Estimates, from a fitted model

For each compound: ML-estimated thermal conductivity [W/(m K)]; ML-estimated linear coefficient of thermal expansion [10⁻⁶/K]; ML-estimated enthalpy of formation from the elements [eV/atom]
CaFeO: 5.4 13.7 -1.87
BaTaCo2AsO8: 2.0 10.4 -2.24
GaNi4Ir2: 25 10.5 -0.20
Pd2Mn(PO4)2·2H2O: 3.3 10.7 -1.65
CuTmSb: 8 13.6 -0.72
TlCaKF4: 1.2 24.6 -3.11
GaNaCl3: 1.1 27.6 -1.62
BaSe2O2F10: 1.0 26.4 -2.12
Yb3Cd6Ni2Sb10: 9 14.3 -0.45
Cu0.99Ag0.01AuS: 1.1 7.4 -0.14
GeCe2Te4 (space group #166): 0.8 15.2 -1.26
Zn3MnP: 4.0 14.9 -0.22
SnO0.1Se0.9: 1.0 16.0 -0.50
Sr0.95Ba0.05Cl2 (space group #225): 1.7 25.6 -2.88
Si3CrAs4: 9 10.0 -0.15
Zr(RuSb3)4: 2.2 10.4 -0.30
Bi0.43S0.27Sb1.57Se2.73: 0.60 17.5 -0.26
Dy2I3N: 1.4 18.3 -1.72
GaInSr3Sb4: 1.0 15.0 -0.80
BaY0.2Gd0.8Fe2O5: 2.7 12.0 -2.59
TiCaGe2O7: 2.8 5.4 -2.60
CuCo0.27Sn1.73S4: 1.2 11.9 -0.50
Fe1.9Mg0.1SiO4: 3.0 8.3 -2.24
CuCr0.7Sn1.3S4: 1.2 11.0 -0.61